compound & symmetry & method & result \\
\hline
RbYS2 & R-3m & ML-r2SCAN+rVV10 & highest LO phonon frequency at Γ 312 cm^-1 \\
AlGaGe$_{2}$Zr$_{4}$ & R-3m & ML-r²SCAN & absorption cross section per unit volume of a small sphere in water from 700 to 1350 nm 5.37 μm²/μm³ \\
KH3 & Cmcm & ML-r2SCAN shifted to the HSE06 gap & birefringence in the long-wavelength limit 0.215 \\
BaMg2(AsO4)2 & R-3 & ML-r2SCAN+U and HSE06 & total integrated IR intensity 6567 km/mol \\